Estimates for ideal, clean interfaces

{"compound": "tetragonal ZrAl₃(001)/tetragonal Zr₅Te₄(100) interface", "method": "surrogate r²SCAN+rVV10", "work of separation [J/m²]": 0.9}
{"compound": "orthorhombic Mo₂C(101)/cubic Rb₂PtCl₆(111) interface", "method": "surrogate r²SCAN+rVV10", "remark": "this method failed a lab check: work of separation", "work of separation [J/m²]": 1.4}
{"compound": "α2-Ti₃Al(0001)/cubic K₂O(111) interface", "method": "surrogate r²SCAN+rVV10", "remark": "this method failed a lab check: work of separation", "work of separation [J/m²]": 0.6}
{"compound": "Imm2 Cu2GeTe3(010) on P42/mnm MgH2(100)", "method": "surrogate r²SCAN+rVV10", "remark": "this method failed a lab check: work of separation", "work of separation [J/m²]": 0.6}
{"compound": "P-31c Ti3O(0001) on R-3c Ni3C(01-12)", "method": "surrogate r²SCAN+rVV10", "work of separation [J/m²]": 5.3}
{"compound": "tetragonal TaAs(101)/trigonal PtSe₂(0001) interface", "method": "surrogate r²SCAN+rVV10", "work of separation [J/m²]": 1}
{"compound": "Pm-3m PdCu3(111) on R-3c Fe2O3(0001)", "method": "surrogate r²SCAN+rVV10", "remark": "this method failed a lab check: work of separation", "work of separation [J/m²]": 1.8}
{"compound": "tetragonal WSi₂(110)/bcc K(100) interface", "method": "surrogate r²SCAN+rVV10", "work of separation [J/m²]": 1.2}
{"compound": "B2 TiTc(111)/PbFCl-type NdSF(001) interface", "method": "surrogate r²SCAN+rVV10", "remark": "this method failed a lab check: work of separation", "work of separation [J/m²]": 2.1}
{"compound": "A15 Cr₃Si(110)/orthorhombic SrSn(111) interface", "method": "surrogate r²SCAN+rVV10", "work of separation [J/m²]": 2.3}
{"compound": "tetragonal NbAs(001)/hexagonal Pm(0001) interface", "method": "surrogate r²SCAN+rVV10", "work of separation [J/m²]": 3.2}
{"compound": "Cmcm HfSi2(001) on Aem2 Ta3S2(010)", "method": "surrogate r²SCAN+rVV10", "work of separation [J/m²]": 0.8}